Calculated results with some random noise added

Q: What does approximate HSE06 give for substitutional F on the O site neighboring substitutional S on the O site in m-hafnia (remark: a level of F_O–S_O may be missing)?
A: The pair binding energy ((F<sub>O</sub>–S<sub>O</sub>)[+1] from F<sub>O</sub>[+1] + S<sub>O</sub>[0], isolated defects minus complex) is -0.04 eV.

Q: What does approximate HSE06 give for substitutional Mg on the Zr site neighboring substitutional Si on the Zr site in baddeleyite (zirconium dioxide) (remark: the host may rearrange around Mg_Zr–Si_Zr(0))?
A: The pair binding energy (neutral pair from neutral constituents, isolated defects minus complex) is 0.89 eV.

Task: estimate the approximate HSE06 result for Pt on Si's site next to interstitial Na in diamond cubic Si (Fd-3m).
Answer: pair binding energy (neutral pair from neutral constituents, isolated defects minus complex) 1.37 eV

Q: What does approximate HSE06 give for substitutional Ga on the Hf site neighboring substitutional Ga on the Hf site in ordered Hf<sub>0.5</sub>Zr<sub>0.5</sub>O<sub>2</sub> (Pc) (an ordered alloy) (remark: the host may rearrange around Ga_Hf–Ga_Hf(0))?
A: The pair binding energy ((Ga<sub>Hf</sub>–Ga<sub>Hf</sub>)[0] from Ga<sub>Hf</sub>[0] + Ga<sub>Hf</sub>[0], isolated defects minus complex) is 1.44 eV.